Machine-learning estimates, not calculations

Formula, Method, Remark, Work of separation [J/m²]
tetragonal IrO2(100) on top of hexagonal ZrB2(0001), ML-r2SCAN+rVV10, -, 6.1
tetragonal GdVO4(100) on top of rhombohedral RbLaS2(0001), ML-r2SCAN+rVV10, -, 0.27
TiSi2(111) (Fddd) on top of hexagonal Co(10-11), ML-r2SCAN+rVV10, -, 4.18
tetragonal Hf3Te2(001) on top of tetragonal Ba2ZrO4(001), ML-r2SCAN+rVV10, this method failed a lab check: work of separation, 0.37
P-62m TaN(11-20) on P21/c Co2Al9(001), ML-r2SCAN+rVV10, -, 2.92
orthorhombic CuSe2(101) on top of cubic Ir3Ge7(100), ML-r2SCAN+rVV10, -, 1.1
C2/m Gd3BiO3(100) on Pm-3m BaSnO3(110), ML-r2SCAN+rVV10, -, 2.24
tetragonal Zr3Si(110) on top of cubic Cu(110), ML-r2SCAN+rVV10, -, 3.51
rhombohedral GaBO3(10-11) on top of tetragonal CuGaSe2(101), ML-r2SCAN+rVV10, -, 0.55
R32 Ni3Se2(10-11) on P4/mmm SrNb4O6(001), ML-r2SCAN+rVV10, -, 1.35
cubic KCl(110) on top of rhombohedral ZnSnF6(01-12), ML-r2SCAN+rVV10, -, 0.5
hexagonal Be(10-11) on top of hexagonal Zr5Si3(10-10), ML-r2SCAN+rVV10, -, 3.45
orthorhombic PtSi(101) on top of rhombohedral GaGeTe(0001), ML-r2SCAN+rVV10, this method failed a lab check: work of separation, 0.62
tetragonal Mn2Au(110) on top of tetragonal CoSn2(100), ML-r2SCAN+rVV10, -, 1.72
tetragonal Ta5Ge3(110) on top of hexagonal BaAg5(0001), ML-r2SCAN+rVV10, -, 2.51
monoclinic TaSb2(10-1) on top of TiSi2(111) (Fddd), ML-r2SCAN+rVV10, -, 1.28
hexagonal Be(0001) on top of tetragonal Pr2O2Te(101), ML-r2SCAN+rVV10, this method failed a lab check: work of separation, 0.85
cubic NiAl(110) on top of hexagonal NbN(10-10), ML-r2SCAN+rVV10, -, 2.16
orthorhombic PtSi(100) on top of hexagonal MoN(10-10), ML-r2SCAN+rVV10, -, 2.73
Im-3m V(110) on Pm-3m Sc3InN(100), ML-r2SCAN+rVV10, -, 3.14
tetragonal CoF2(100) on top of TiO2(101) (I4_1/amd), ML-r2SCAN+rVV10, -, 0.88
cubic Na(110) on top of tetragonal TaO2(100), ML-r2SCAN+rVV10, -, 0.96
tetragonal Fe2B(001) on top of hexagonal CuI(11-20), ML-r2SCAN+rVV10, this method failed a lab check: work of separation, 1.27
tetragonal V8N(110) on top of cubic GaSb(100), ML-r2SCAN+rVV10, this method failed a lab check: work of separation, 3.34
tetragonal CuAu(001) on top of cubic Au(111), ML-r2SCAN+rVV10, -, 2.99
Pm-3m ZrRh3(100) on I-42d CuPN2(101), ML-r2SCAN+rVV10, this method failed a lab check: work of separation, 3.49
rhombohedral SrCN2(11-20) on top of tetragonal ZnGeAs2(101), ML-r2SCAN+rVV10, -, 0.72
cubic Mo3Al2C(100) on top of orthorhombic BeSiN2(010), ML-r2SCAN+rVV10, this method failed a lab check: work of separation, 2.82
orthorhombic CaCl2(110) on top of cubic InAs(100), ML-r2SCAN+rVV10, -, 0.36
cubic Ta(111) on top of orthorhombic NiB(111), ML-r2SCAN+rVV10, -, 4.87
rhombohedral RbYS2(10-14) on top of cubic InAs(110), ML-r2SCAN+rVV10, -, 0.48
cubic CoSi2(111) on top of tetragonal Tb2O2Te(101), ML-r2SCAN+rVV10, this method failed a lab check: work of separation, 1.34